monoclinic Mn6Cr4Sn2O15 (space group C2, #5), Sn_Mn + Mn_Sn antisite pair, charge: 0; ML-r²SCAN+U; energy required to interchange two atoms on nearby lattice sites: 1.08 eV
tetragonal V3Ge (space group I-4, #82), Ge–V antisite pair, charge: 0; ML-r2SCAN; energy required to interchange two atoms on nearby lattice sites: 1.89 eV
orthorhombic La3Co2Ge7 (space group Cmmm, #65), Co_La + La_Co antisite pair, charge: 0; ML-r2SCAN; energy required to interchange two atoms on nearby lattice sites: 3.94 eV
monoclinic In3Ta2O6 (space group C2/m, #12), In_Ta + Ta_In antisite pair, charge: 0; ML-r2SCAN; energy required to interchange two atoms on nearby lattice sites: 3.62 eV
rhombohedral Ti4Nb3InC3 (space group R-3m, #166), Ti_In + In_Ti antisite pair, charge: 0; ML-r2SCAN; energy required to interchange two atoms on nearby lattice sites: 2.79 eV
monoclinic C5H6N2OS (space group P2_1/c, #14), H_S + S_H antisite pair, charge: 0; ML-r2SCAN; energy required to interchange two atoms on nearby lattice sites: 1.11 eV
Ag2In2Se3S (space group C2), In and Se on each other's sites, charge: 0; ML-r2SCAN; energy required to interchange two atoms on nearby lattice sites: 3.38 eV
cubic Y4InGa12 (space group Im-3m, #229), In_Ga + Ga_In antisite pair, charge: 0; ML-r2SCAN; energy required to interchange two atoms on nearby lattice sites: 0.20 eV
tetragonal SrPd2Ag2 (space group I4/mmm, #139), Pd_Ag + Ag_Pd antisite pair, charge: 0; ML-r2SCAN; energy required to interchange two atoms on nearby lattice sites: 0.31 eV
In8As7N (space group F-43m), As and In on each other's sites, charge: 0; ML-r²SCAN+rVV10; energy required to interchange two atoms on nearby lattice sites: 2.14 eV
monoclinic lutetium oxyorthosilicate (space group C2/c, #15), Lu_Si + Si_Lu antisite pair, charge: 0; ML-r2SCAN; energy required to interchange two atoms on nearby lattice sites: 4.75 eV
rhombohedral Ti4C3N (space group R-3m, #166), C_N + N_C antisite pair, charge: 0; ML-r2SCAN; energy required to interchange two atoms on nearby lattice sites: -0.10 eV
cubic CrNiPd2 (space group Pm-3m, #221), Cr_Pd + Pd_Cr antisite pair, charge: 0; ML-r2SCAN; energy required to interchange two atoms on nearby lattice sites: 0.33 eV
monoclinic C2H4LiO5P (space group P2_1/c, #14), H_C + C_H antisite pair, charge: 0; ML-r2SCAN; energy required to interchange two atoms on nearby lattice sites: 1.03 eV
orthorhombic Cs5U2O4ICl8 (space group Immm, #71), Cs_U + U_Cs antisite pair, charge: 0; ML-r²SCAN+rVV10; energy required to interchange two atoms on nearby lattice sites: 4.53 eV
rhombohedral CoNi3 (space group R-3m, #166), Co_Ni + Ni_Co antisite pair, charge: 0; ML-r2SCAN; energy required to interchange two atoms on nearby lattice sites: -0.03 eV